These calculated values have been blurred a little, so none is exact

According to approximate HSE, the C–Lu complex (C_O–Lu_Hf) in monoclinic hafnium oxide (P21/c, monoclinic) has a binding energy E_b for C_O^+ + Lu_Hf^- → (C_O-Lu_Hf)^0 (positive means attraction) of 0.46 eV. According to approximate HSE, the Ge–Zr complex (Ge_Al–Zr_Al) in alpha-alumina has a binding energy E_b for Ge_Al^- + Zr_Al^0 → (Ge_Al-Zr_Al)^- (positive means attraction) of 1.56 eV. According to approximate HSE, C on O's site next to C on O's site in HfZrO4 (Pc) (an ordered alloy) (remark: the host may rearrange around C_O–C_O(+6); C_O–C_O(+6) may not be converged; a level of C_O–C_O may be missing) has a trap depth E_c − E_t (4+/6+) of 4.06 eV. At the approximate HSE level, the N–Se complex (N_Si–Se_Si) in silicon shows a binding energy E_b for neutral defects (positive means attraction) of 2.35 eV. At the approximate HSE level, the C–F complex (C_O–F_i) in quartz (silica) (P3221, trigonal) (remark: C_O–F_i(+3) can rearrange into a lower defect; C_O–F_i(+3) may not be converged; C_O–F_i can rearrange into a lower defect; the host may rearrange around C_O–F_i(+3); F_i(+1) can rearrange into a lower defect; F_i can rearrange into a lower defect) shows a binding energy E_b for C_O^2+ + F_i^+ → (C_O-F_i)^3+ (positive means attraction) of 4.44 eV. According to approximate HSE, diffusion of interstitial Br in aluminum nitride (1- charge state) (remark: r2SCAN's barrier changed by +0.30 eV from the smaller supercell to the larger, so it may not be converged in the cell's size) has a migration energy in the (0 0 1) plane of 1.73 eV.